Values estimated by a neural network for real and hypothetical materials.

Sm₀.₉Al₀.₁O₁.₅/In₂AsP interface; ML-r2SCAN with hybrid band edges (remark: a learned potential made the glass; this method failed a lab check; 4f levels left out); conduction band offset (CBO, Sm₀.₉Al₀.₁O₁.₅ minus In₂AsP) 2.68 eV
Ca₀.₆Ti₀.₄O₁.₄/Ge interface; ML-r2SCAN with hybrid band edges (remark: a learned potential made the glass; this method failed a lab check); conduction band offset (CBO, Ca₀.₆Ti₀.₄O₁.₄ minus Ge) 2.39 eV
B₀.₅Hf₀.₅O₁.₅N₀.₁₇/4H-SiC interface; ML-r2SCAN with hybrid band edges (remark: a learned potential made the glass; this method failed a lab check); conduction band offset (CBO, B₀.₅Hf₀.₅O₁.₅N₀.₁₇ minus 4H-SiC) 1.37 eV
Nd₀.₆Ta₀.₄O₁.₁₆N₀.₅/GaN interface; ML-r2SCAN with hybrid band edges (remark: a learned potential made the glass; this method failed a lab check; 4f levels left out); conduction band offset (CBO, Nd₀.₆Ta₀.₄O₁.₁₆N₀.₅ minus GaN) 1.16 eV
Sc₀.₈Al₀.₂O₁.₅/ML WS₂ interface; ML-r2SCAN with hybrid band edges (remark: a learned potential made the glass; this method failed a lab check); conduction band offset (CBO, Sc₀.₈Al₀.₂O₁.₅ minus WS₂) 2.37 eV
AlPO₄/InAlAs₂ interface; ML-r2SCAN with hybrid band edges (remark: a learned potential made the glass; this method failed a lab check); conduction band offset (CBO, AlPO₄ minus InAlAs₂) 3.29 eV
Dy₀.₇Zr₀.₃O₁.₄₁N₀.₁₆/GaN interface; ML-r2SCAN with hybrid band edges (remark: a learned potential made the glass; this method failed a lab check; 4f levels left out); conduction band offset (CBO, Dy₀.₇Zr₀.₃O₁.₄₁N₀.₁₆ minus GaN) 1.37 eV
Be₀.₉Lu₀.₁O₁.₀₅/Ge interface; ML-r2SCAN with hybrid band edges (remark: a learned potential made the glass; this method failed a lab check); conduction band offset (CBO, Be₀.₉Lu₀.₁O₁.₀₅ minus Ge) 3.81 eV
amorphous Sr0.9Hf0.1O1.1 on AlGaAs2; ML-r2SCAN with hybrid band edges (remark: a learned potential made the glass; this method failed a lab check); conduction band offset (CBO, Sr₀.₉Hf₀.₁O₁.₁ minus AlGaAs₂) 0.66 eV
amorphous Si0.8Al0.2O1.63N0.18 on GaN; ML-r2SCAN with hybrid band edges (remark: a learned potential made the glass; this method failed a lab check); conduction band offset (CBO, Si₀.₈Al₀.₂O₁.₆₃N₀.₁₈ minus GaN) 3.79 eV
Ge₀.₆Y₀.₄O₁.₈/GaN interface; ML-r2SCAN with hybrid band edges (remark: a learned potential made the glass; this method failed a lab check); conduction band offset (CBO, Ge₀.₆Y₀.₄O₁.₈ minus GaN) 1.26 eV
Tm₀.₉In₀.₁O₁.₅/GaN interface; ML-r2SCAN with hybrid band edges (remark: a learned potential made the glass; this method failed a lab check; 4f levels left out); conduction band offset (CBO, Tm₀.₉In₀.₁O₁.₅ minus GaN) 0.71 eV